Estimated by a model fitted to DFT

ordered Hf0.5Zr0.5O2 (Pc, no. 7), Ca-on-Hf substitution neighboring a N-on-O substitution (CaHf–NO), ordered alloy structure; ML-estimated DFT-HSE06; E_b for neutral defects (positive means attraction) 2.54 eV
quartz-type GeO2, Mo-on-Ge substitution neighboring the Be interstitial (Mo_Ge–Be_i); estimated DFT-HSE06; E_b for Mo_Ge^{0} + Be_i^{2+} -> (Mo_Ge–Be_i)^{2+} (positive means attraction) 0.42 eV
alpha-quartz SiO2 (P3221), Hf on Si's site next to Re on Si's site; surrogate DFT-HSE06; E_b for Hf_Si^{0} + Re_Si^{+} -> (Hf_Si–Re_Si)^{+} (positive means attraction) 0.26 eV
2H-MoS2, Ca-on-Mo substitution neighboring the H interstitial (Ca_Mo–H_i); ML-DFT-HSE06; E_b for neutral defects (positive means attraction) 1.88 eV